ML-HSE06 + spin-orbit coupling predicts that In0.5625Al0.4375As0.0625P0.9375/GaP0.875Sb0.125 on GaAs(110) (remark: this method failed a lab check) has a conduction band step from the first layer to the second layer of 0.06 eV.
ML-DFT (r2SCAN) predicts that orthorhombic Rb<sub>2</sub>O<sub>2</sub>H<sub>2</sub>SeCl<sub>4</sub> (space group #36) (remark: without LO-TO splitting) has a top zone-centre optical mode of 3697 cm-1.
ML-r2SCAN with HSE06 band edges gives B on Bi's site in BiPaO4 (space group P21/c) (remark: further charges may be stable) a transition level ε(+/0) measured from the VBM of 0.85 eV.
ML-DFT (r2SCAN) gives LaS2 (space group P6/mmm) an electron-phonon resistivity at 300 K of 38.0 micro-ohm cm.
ML-DFT (r2SCAN) predicts that rhombohedral Y<sub>6</sub>C<sub>3</sub>Te<sub>2</sub> (space group #166) has a predicted VBM–CBM gap of 0.00 eV.
ML-DFT (r2SCAN) gives trigonal Rh<sub>2</sub>PtGa<sub>3</sub> (space group #164) a shear modulus of 34.4 GPa.
ML-hybrid DFT (HSE06) gives monoclinic YPtSbO<sub>6</sub> (space group #4) a predicted VBM–CBM gap of 3.22 eV.
ML-DFT (r2SCAN) predicts that a (112) slab of tetragonal InGaO<sub>2</sub> (space group #119) has a work function of 4.38 eV.
ML-DFT (r2SCAN) gives Zr<sub>2</sub>Ga in contact with GaN(10-10) an interfacial energy γ of -0.44 J/m2.
ML-r2SCAN+rVV10 with HSE06 band edges predicts that cubic NaF(100) grown on cubic Mg<sub>2</sub>Si(111) has a valence band step from the substrate to the film of -6.83 eV.
an ML model of a dielectric-dependent hybrid + spin-orbit coupling gives the junction between K<sub>0.5</sub>Na<sub>0.5</sub>NbO<sub>3</sub> and KTa<sub>0.25</sub>Nb<sub>0.75</sub>O<sub>3</sub>, coherently strained to (001)-oriented SrTiO<sub>3</sub> (remark: this method failed a lab check) a conduction band step from the first layer to the second layer of -0.07 eV.
ML-DFT (r2SCAN) predicts that Ti<sub>5</sub>Ge<sub>3</sub> in contact with Si(100) has an interfacial energy γ of 0.71 J/m2.
ML-DFT (r2SCAN) predicts that a (112) slab of tetragonal Sc<sub>2</sub>MgAg<sub>3</sub> (space group #123) has a work function of 3.62 eV.
ML-r2SCAN+U predicts that the (010) surface of Sn4Ir4Se9O3 (space group Cm) has a surface formation energy of 0.87 J/m2.
ML-r2SCAN+rVV10 gives tetragonal Tl<sub>3</sub>Sc<sub>2</sub>NpS<sub>6</sub> (space group #123) an electron band mass of 0.82 m_e.
ML-DFT-PBEsol gives monoclinic HfCo<sub>5</sub>ReB<sub>6</sub> (space group #5) an electron-phonon resistivity at 300 K of 77 micro-ohm cm.
ML-RPBE predicts that the (11-20) surface of CaMgAg (space group P-62m) has an OH adsorption energy (RPBE) of -1.99 eV.
ML-HSE06 + spin-orbit coupling predicts that the junction between InGaAs (In content 6.25%) and AlGaAs (Al content 18.75%), coherently strained to (001)-oriented InAs (remark: this method failed a lab check) has a conduction band step from the first layer to the second layer of 0.22 eV.
an ML model of the study of adsorption in HSE06 (starting from r2SCAN's structures) predicts that a (010) slab of monoclinic Nd<sub>2</sub>TiO<sub>5</sub> (space group #14) has a H adsorption energy (HSE06) of 0.87 eV.
ML-DFT (r2SCAN) predicts that Y3Ni2O7 (space group Cmcm) has a shear modulus of 78 GPa.
ML-r2SCAN+rVV10 with HSE06 band edges predicts that monoclinic Ta<sub>2</sub>O<sub>5</sub>(100) with a D019 Ti<sub>3</sub>Al(10-10) overlayer, coincidence cell 2 (remark: this method failed a lab check) has an n-type Schottky barrier height of 0.54 eV.
ML-DFT (r2SCAN) predicts that the neutral Ca vacancy (V<sub>Ca</sub>) in rhombohedral Ca<sub>3</sub>Cu<sub>2</sub>Al<sub>7</sub> (space group #166) (Ca-rich) has an energy of formation of 2.29 eV.
ML-DD-RSH-CAM predicts that K on the Ba site (K<sub>Ba</sub>) in monoclinic Ba<sub>4</sub>Ga<sub>2</sub>O<sub>7</sub> (space group #14) (remark: further charges may be stable) has a transition level ε(0/−) measured from the VBM of 1.93 eV.
ML-HSE06+D3 predicts that LiBiTeSe (space group R3m) has a predicted VBM–CBM gap of 1.54 eV.
ML-DFT (r2SCAN) gives rhombohedral Li<sub>2</sub>HgSnSe<sub>2</sub>S<sub>2</sub> (space group #160) a shear modulus of 15.7 GPa.
ML-DFT (r2SCAN) predicts that a (001) slab of monoclinic Ta<sub>3</sub>Ti<sub>7</sub>W<sub>4</sub>C<sub>6</sub>N<sub>6</sub> (space group #8) has a ΔE<sub>ads</sub>(CO) at the r²SCAN level of -1.49 eV.
ML-r2SCAN+rVV10 predicts that Sb(0001) on Y2O3(110) (bixbyite structure) (remark: this method failed a lab check) has an ideal work of separation of 0.46 J/m2.
ML-HSE06 + spin-orbit coupling predicts that the junction between GaAsSb (Sb content 12.5%) and AlGaAs (Al content 50%), coherently strained to (001)-oriented GaAs (remark: this method failed a lab check) has a conduction band step from the first layer to the second layer of 0.39 eV.
ML-r2SCAN with HSE06 band edges gives the O vacancy (V<sub>O</sub>) in monoclinic Pb<sub>2</sub>WO<sub>5</sub> (space group #12) (in the growth that favours it most) (remark: further charges may be stable) an energy of defect formation with the Fermi level at the gap centre of 0.84 eV.
ML-DFT (r2SCAN) gives the (001) surface of Na2SiO3 (space group Pnma) an ionisation energy of 4.74 eV.
ML-DFT (r2SCAN) gives hexagonal ZrZnTl (space group #194) a plasma frequency of 3.39 eV.
ML-r2SCAN+rVV10 predicts that La2WO5(O2) (space group C2/c) has an electron band mass of 3.9 m_e.